C6H10N8O8Zn3 (P21/c, No. 14) by ML-r2SCAN+rVV10 => estimated least direct gap 4.99 eV
Pd2Gd2S7 (Fd-3m, No. 227) by ML-HSE06 => estimated least direct gap 0.84 eV